Read every value below as a machine-learned estimate of what the stated method would give, not as a calculation or measurement. Some random noise has been added.

Surrogate DFT-HSE06 Eb for neutral defects (isolated defects minus complex) for the carbon–ruthenium complex (C_{La}–Ru_{Al}) in rhombohedral lanthanum aluminum oxide: 0.8 eV.
The predicted association energy (energy released on pairing) for neutral defects for Te on O's site next to interstitial Cu in cubic Y2O3 (Ia-3), using surrogate DFT-HSE06, is about 0.5 eV.
Next is a complex of a barium atom occupying a zirconium lattice site and a vacancy on the oxygen sublattice in baddeleyite (zirconia), where surrogate DFT-HSE06 puts the pair binding energy (isolated defects minus complex) for neutral defects at 6.71 eV.
Here the binding energy of the complex (neutral pair from neutral constituents, positive = bound) for Co on Sr's site next to interstitial F in tetragonal SrTiO3 (I4/mcm) is given by surrogate DFT-HSE06 as 4.5 eV.
The predicted binding energy (positive if they attract) (between neutral defects) for S on Se's site next to Sr on Zn's site in zinc-blende ZnSe (F-43m), using surrogate DFT-HSE06, is 0.5 eV.
For one zinc atom adsorbed on the sheet and nickel at a site normally held by Mo in adjacent positions in the ML MoSe2 lattice, the surrogate DFT-HSE06 neutral complex binding energy is about 2.2 eV.
The predicted binding energy of the complex (neutral pair from neutral constituents, positive means attraction) for Cu_W–Mn_i in 2H-tungsten diselenide, using surrogate DFT-HSE06, is 3.5 eV.
